Approximate values from a learned model for materials that may not exist (not first-principles results)

| formula | theory | remark | Φ_Bn [eV] |
|---|---|---|---|
| hexagonal C (0001) on top of Ag₂BaS₂ (0001) | ML-r2SCAN+rVV10 with HSE06 band edges | this method failed a lab check | 1.27 |
| Cmcm SrSn(010) on Cmcm InVO4(001) | ML-r2SCAN+rVV10 with HSE06 band edges | this method failed a lab check | 0.90 |
| NbSe₂ (0001) on top of InF₃ (0001) | ML-r2SCAN+rVV10 with HSE06 band edges | this method failed a lab check | 1.75 |
| Ag (100) on top of Rb₂PtC₂ (101̄0) | ML-r2SCAN+rVV10 with HSE06 band edges | this method failed a lab check | 1.32 |